{"compound": "Ta4TiAl7V5Ag", "space_group": "Cm", "method": "ML-DFT (r2SCAN)", "plasma frequency [eV]": 2.02}
{"compound": "BaSr2CaTe", "space_group": "P4/mmm", "method": "ML-DFT (r2SCAN)", "plasma frequency [eV]": 2.00}
{"compound": "CaMg14Cu", "space_group": "Amm2", "method": "ML-r2SCAN, from the Fermi surface", "mean plasma frequency [eV]": 4.96}
{"compound": "Zn5Pt4In", "space_group": "P4/mmm", "method": "ML-DFT (r2SCAN)", "plasma frequency [eV]": 6.79}